Task: estimate the ML-r2SCAN+rVV10 result for Ni (001) in contact with TiSi (001) (FeB type) (remark: this method failed a lab check).
Answer: work of separation W$_{sep}$ 4.30 J m⁻²

Task: estimate the ML-r2SCAN+rVV10 result for ML PbI$_2$ in contact with Re (10-10).
Answer: energy per unit area to separate the interface into unrelaxed slabs 0.66 J m⁻²

Q: What does ML-r2SCAN with HSE06 band edges give for the ScGa/InAlAs$_2$ (001) contact (remark: this method failed a lab check)?
A: The n-SBH is 0.30 eV.

Q: What does ML-r2SCAN meta-GGA give for a-SiO$_2$/(Ac,Ta)O$_x$/a-HfO$_2$ (interlayer with Ac:Ta = 50:50 and 3.6×10¹⁴ cations cm⁻²) (remark: a learned potential made the glass; this method failed a lab check; the HfO2 is largely crystalline)?
A: The threshold-voltage change (ΔV$_{TH}$) is -0.376 V.

Task: estimate the ML-r2SCAN meta-GGA result for monoclinic SmAcZn$_2$O$_5$ (C2).
Answer: high-frequency dielectric constant 4.43

Task: estimate the ML-r2SCAN+rVV10 result for a (110)-oriented orthorhombic Sc$_6$CP$_2$Se$_3$ surface (Cmme).
Answer: surface energy 1.21 J m⁻²

Task: estimate the ML-r2SCAN meta-GGA result for a single arsenic impurity atom in face-centered cubic Pt.
Answer: solution energy referenced to the solute's elemental chemical potential 0.24 eV

Q: What does ML-r2SCAN meta-GGA give for orthorhombic Ba$_2$O(SO$_4$) (Ibam)?
A: The high-frequency dielectric constant is 2.85.

Q: What does ML-r2SCAN+rVV10 with HSE06 band edges give for ML arsenene in contact with IrO$_2$ (110) (remark: this method failed a lab check)?
A: The n-SBH is 0.66 eV.

Q: What does ML-r2SCAN meta-GGA give for a (100)-oriented cubic Ru$_3$Ge$_7$ surface (Im-3m)?
A: The work function is 4.50 eV.

Task: estimate the ML-HSE06 hybrid DFT result for Mg on Cu's site in KCuS (Pnma) (remark: further charges may be stable).
Answer: (+1/0) level relative to the valence band maximum 1.99 eV

Q: What does ML-r2SCAN with HSE06's shift give for amorphous 71TeO$_2$–25SiO$_2$–4GeO$_2$ (mol%) (remark: a learned potential made the glass; this method failed a lab check)?
A: The estimated optical band gap E$_g$ from the Tauc plot is 3.69 eV.